Surrogate-model predictions

formula & method & remark & work per unit area to separate the interface into two free surfaces [J/m²] \\
\hline
film of TaP(103) on HfRu(110) & estimated r2SCAN+rVV10 & - & 3.74 \\
film of TiN(100) on TmTl(100) & estimated r2SCAN+rVV10 & - & 2.02 \\
film of LaZn5(0001) on hexagonal Co(0001) & estimated r2SCAN+rVV10 & - & 3.23 \\
film of RuAl(110) on MgCl2(0001) & estimated r2SCAN+rVV10 & this method failed a lab check: work of separation & 0.26 \\
film of FePt(101) on SnO2(100) & estimated r2SCAN+rVV10 & this method failed a lab check: work of separation & 1.84 \\
Pnnm Pd2B(101) on P63/mmc Hf2S(10-10) & estimated r2SCAN+rVV10 & - & 2.77 \\
film of RuB2(100) on HfS3(001) & estimated r2SCAN+rVV10 & this method failed a lab check: work of separation & 1.02 \\
film of TbMg(100) on Cu2HgSiS4(010) & estimated r2SCAN+rVV10 & this method failed a lab check: work of separation & 3.08 \\